Please note that all values here are machine-learned estimates of the indicated method's results, not actual calculations or measurements. Some random noise has been added.

Note on the Au_i-Si_As complex in aluminum arsenide (AlAs): binding energy (positive if they attract) (between neutral defects) with ML-predicted HSE06 is about 1.4 eV.
What does ML-predicted HSE06 give for the pairwise binding energy of the sulfur adatom and a single carbon atom replacing S on neighbouring sites in MoS₂ monolayer (remark: all defects neutral)? about 2.4 eV.
System: interstitial fluorine adjacent to ruthenium substituting for strontium in tetragonal SrTiO3 (No. 140); functional: ML-predicted HSE06; association energy for neutral defects (positive = bound): about 3.9 eV.
Estimated binding energy E_b (neutral defects, positive = bound) for the complex formed by vanadium at the B position and an interstitial Mn atom in cubic BAs (F-43m, cubic) (ML-predicted HSE06): 1.80 eV.
Property: E$_{b}$ for neutral pair from neutral constituents (isolated defects minus complex); system: Se on As's site next to interstitial Cr in CuAu-I ordered InGaAs2 (P-4m2, an ordered alloy); ML-predicted HSE06 value: about 0.16 eV.
The binding energy (positive if they attract) (between neutral defects) for Sc on Hf's site next to interstitial Ag in HfSiO4 (I41/amd), according to ML-predicted HSE06, is about 6.3 eV.
If ML-predicted HSE06 is used for the nearest-neighbour pair of the gold adatom and nickel occupying one Mo site in MoS₂ monolayer, the resulting pair dissociation energy (energy needed to split the neutral pair into isolated neutral defects) is 1.4 eV.
Applied to substitutional P on the O site adjacent to interstitial Sc in wurtzite BeO (P63mc, hexagonal), ML-predicted HSE06 gives the binding energy (positive if they attract) (between neutral defects) as 5.9 eV.
Based on ML-predicted HSE06, the binding energy (positive if they attract) (between neutral defects) for a defect pair of Pd incorporated on the Ti sublattice and Si incorporated on the O sublattice in anatase (TiO$_2$) is estimated at 3.5 eV.
With exchange and correlation described by ML-predicted HSE06, the binding energy Eb for neutral defects (positive means attraction) for Al on La's site next to interstitial Zr in hexagonal La2O3 (P-3m1) is 1.47 eV.
We report the ML-predicted HSE06 binding energy Eb (neutral pair from neutral constituents, energy released on pairing) for the lithium–fluorine complex (Li_i–F_i) in C-type Y2O3 as 4.6 eV.
